ZrO2(101) (P42/nmc) deposited on BaNiO3(10-10) (P63/mmc) by ML-r²SCAN+rVV10 with HSE06 band edges -> valence band offset of the film with respect to the substrate -0.8 eV
Cmc21 Cs2Se3(010) on Amm2 BaTiO3(100) by ML-r²SCAN+rVV10 with HSE06 band edges -> valence band offset of the film with respect to the substrate 2.0 eV
GeTe(11-20) (R3m) deposited on PbTiO3(100) (Pm-3m) by ML-r²SCAN+rVV10 with HSE06 band edges -> valence band offset of the film with respect to the substrate 2.0 eV
SnS2(0001) (P-3m1) deposited on Ag2BaSnS4(010) (I222), coincidence cell 2 by ML-r²SCAN+rVV10 with HSE06 band edges -> valence band offset of the film with respect to the substrate -1.8 eV
Rb2S(111) (Fm-3m) deposited on SrSi6N8(110) (Imm2) by ML-r²SCAN+rVV10 with HSE06 band edges -> valence band offset of the film with respect to the substrate 0.3 eV
NaLuS2(10-14) (R-3m) deposited on Ba4As2O(001) (I4/mmm) by ML-r²SCAN+rVV10 with HSE06 band edges -> valence band offset of the film with respect to the substrate -1.6 eV
KBr(100) (Fm-3m) deposited on BaMgF4(010) (Cmc21) by ML-r²SCAN+rVV10 with HSE06 band edges -> valence band offset of the film with respect to the substrate 3.3 eV
TiO2(112) (I41/amd) deposited on Ga2O3(01-12) (R-3c) by ML-r²SCAN+rVV10 with HSE06 band edges -> valence band offset of the film with respect to the substrate 0.4 eV
Fm-3m Na2Se(110) on I-42d CuGaS2(110) by ML-r²SCAN+rVV10 with HSE06 band edges -> valence band offset of the film with respect to the substrate -1.0 eV
La4Ti3O12(01-12) (R-3) deposited on CuGaSe2(110) (I-42d) by ML-r²SCAN+rVV10 with HSE06 band edges -> valence band offset of the film with respect to the substrate -2.6 eV
P41212 SiO2(001) on Fmmm Cs2P3(111), fit 3 by ML-r²SCAN+rVV10 with HSE06 band edges -> valence band offset of the film with respect to the substrate -5.0 eV
MgBr2(0001) (P-3m1) deposited on CdTe(111)B (F-43m) by ML-r²SCAN+rVV10 with HSE06 band edges -> valence band offset of the film with respect to the substrate -3.1 eV
Fm-3m CdO(100) on Pnma GeS(100) by ML-r²SCAN+rVV10 with HSE06 band edges -> valence band offset of the film with respect to the substrate -1.3 eV
Mg2SiO4(010) (Pnma) deposited on KHoS2(0001) (R-3m) by ML-r²SCAN+rVV10 with HSE06 band edges (remark: 4f levels left out) -> valence band offset of the film with respect to the substrate -4.4 eV
AlInN2(100) (Pmc21) [wurtzite (11-20)] deposited on BaSnO3(110) (Pm-3m) by ML-r²SCAN+rVV10 with HSE06 band edges -> valence band offset of the film with respect to the substrate 1.8 eV
P-4m2 InGaP2(100) [zincblende (110)] on Fd-3m ZnGa2O4(100) by ML-r²SCAN+rVV10 with HSE06 band edges -> valence band offset of the film with respect to the substrate 2.9 eV
CdF2(111) (Fm-3m) deposited on Ca2GeO4(100) (Pnma) by ML-r²SCAN+rVV10 with HSE06 band edges -> valence band offset of the film with respect to the substrate -2.1 eV
SrGd2O4(001) (Pnma) deposited on ZnGa2S4(100) (I-4) by ML-r²SCAN+rVV10 with HSE06 band edges (remark: 4f levels left out) -> valence band offset of the film with respect to the substrate 0.0 eV
Mg3Nb6O11(11-20) (P-3m1) deposited on Zn2SnO4(010) (Imma) [spinel (110)], coincidence cell 2 by ML-r²SCAN+rVV10 with HSE06 band edges -> valence band offset of the film with respect to the substrate 2.3 eV
Cu2GeS3(010) (Cc) deposited on MgTe2(100) (Pa-3) by ML-r²SCAN+rVV10 with HSE06 band edges -> valence band offset of the film with respect to the substrate 0.1 eV
HfS2(0001) (P-3m1) deposited on RbHoSe2(10-11) (R-3m) by ML-r²SCAN+rVV10 with HSE06 band edges (remark: 4f levels left out) -> valence band offset of the film with respect to the substrate -1.2 eV
BaHCl(001) (P4/nmm) deposited on K2HgO2(001) (I4/mmm), coincidence cell 2 by ML-r²SCAN+rVV10 with HSE06 band edges -> valence band offset of the film with respect to the substrate -2.2 eV
SrTiO3(100) (Pm-3m) deposited on HfSe2(0001) (P-3m1) by ML-r²SCAN+rVV10 with HSE06 band edges -> valence band offset of the film with respect to the substrate -0.6 eV
MgBr2(0001) (P-3m1) deposited on BaO(100) (Fm-3m) by ML-r²SCAN+rVV10 with HSE06 band edges -> valence band offset of the film with respect to the substrate -3.9 eV
Sc2Si2O7(110) (C2/m) deposited on AgGaTe2(103) (I-42d) by ML-r²SCAN+rVV10 with HSE06 band edges -> valence band offset of the film with respect to the substrate -3.6 eV
AlN(0001)A (P63mc) deposited on CdS(11-20) (P63mc) by ML-r²SCAN+rVV10 with HSE06 band edges -> valence band offset of the film with respect to the substrate -0.9 eV
SiGe(110) (F-43m) deposited on PbS(100) (Fm-3m) by ML-r²SCAN+rVV10 with HSE06 band edges -> valence band offset of the film with respect to the substrate 0.3 eV
ScF3(110) (Pm-3m) deposited on KErTe2(10-14) (R-3m) by ML-r²SCAN+rVV10 with HSE06 band edges (remark: 4f levels left out) -> valence band offset of the film with respect to the substrate -6.4 eV
Fm-3m BaS(100) on R3m InSe(0001) by ML-r²SCAN+rVV10 with HSE06 band edges -> valence band offset of the film with respect to the substrate 0.5 eV
AlP(100) (F-43m) deposited on Ca4As2O(001) (I4/mmm) by ML-r²SCAN+rVV10 with HSE06 band edges -> valence band offset of the film with respect to the substrate -0.6 eV
KSnAs(10-10) (P63mc) deposited on HfSe3(001) (P21/m) by ML-r²SCAN+rVV10 with HSE06 band edges -> valence band offset of the film with respect to the substrate 0.8 eV
Al6Ge5(10-11) (R-3c) deposited on GaAs(110) (F-43m) by ML-r²SCAN+rVV10 with HSE06 band edges -> valence band offset of the film with respect to the substrate 0.3 eV